Surrogate-model predictions for possibly hypothetical materials (not calculations).

- InAs0.5625P0.4375/In0.0625Ga0.9375As on GaAs(110): ML-HSE06 with spin–orbit coupling (remark: this method failed a lab check) VBO (InAs0.5625P0.4375 − In0.0625Ga0.9375As) 0.2 eV
- amorphous Ge51Si49 oxynitride with 50% N: ML-r2SCAN+rVV10 (remark: a learned potential made the glass) mass density 3.7 g/cm^3
- Ge3O (P-31c, no. 163): ML-r2SCAN meta-GGA average linear thermal expansion coefficient at 300 K 7 10⁻⁶/K
- Rh(001) on La2SiO5(−101) (X1 oxyorthosilicate structure): ML-r2SCAN+rVV10 with HSE06 band edges ΦBn 3.2 eV
- Cs2RuO3 (P-62c, no. 190): ML-r2SCAN meta-GGA (remark: without LO-TO splitting) highest optical phonon frequency at Γ 793 cm⁻¹
- Zr3Cu4Si2 on 4H-SiC(000-1): ML-r2SCAN with HSE06 band edges (remark: this method failed a lab check) ΦBn 0.9 eV
- Rb3KAu3Br (R-3m), (0001) surface: ML-r2SCAN+rVV10 ionization energy 4.2 eV
- fcc Cu(110)/orthorhombic ZnSiN2(010): ML-r2SCAN+rVV10 with HSE06 band edges (remark: this method failed a lab check) ΦBn 2.4 eV